Calculated results with some random noise added

crystal	symmetry	case	functional	remark	result
c-silicon	-	Co_i–Sn_Si center	approximate HSE	-	pairing energy ((Sn_Si-Co_i)^{+} from Sn_Si^{0} + Co_i^{+}, positive if bound) 0.38 eV
alpha-alumina	R-3c	F_O–Ca_Al center	approximate HSE	-	pairing energy ((Ca_Al-F_O)^{0} from Ca_Al^{-} + F_O^{+}, positive if bound) 0.7 eV
wurtzite GaN	P63mc	F on N's site next to S on N's site	approximate HSE	-	pairing energy (neutral pair from neutral constituents, positive if bound) 0.59 eV
zinc-blende gallium arsenide	F-43m	Cu_Ga–As_Ga center	approximate HSE	-	pairing energy ((As_Ga-Cu_Ga)^{+} from As_Ga^{2+} + Cu_Ga^{-}, positive if bound) 1.17 eV
baddeleyite (zirconia)	-	N_O–La_Zr center	approximate HSE	-	pairing energy ((La_Zr-N_O)^{+} from La_Zr^{-} + N_O^{2+}, positive if bound) 0.19 eV
HfZrO4	Pc	F on O's site next to La on Hf's site, an ordered alloy	approximate HSE	the host may rearrange around F_O–La_Hf(+2); the host may rearrange around La_Hf(+1)	pairing energy ((F_O-La_Hf)^{2+} from F_O^{+} + La_Hf^{+}, positive if bound) 0.17 eV
beta-Ga2O3	C2/m	N on O's site next to interstitial Ga	approximate HSE	-	pairing energy (Fermi level at the conduction band minimum, positive if bound) 0.78 eV
BN	F-43m	C on N's site next to a vacancy of N	approximate HSE	C_N–v_N can rearrange into a lower defect; v_N can rearrange into a lower defect	pairing energy ((C_N-V_N)^{2+} from C_N^{0} + V_N^{2+}, positive if bound) 1.88 eV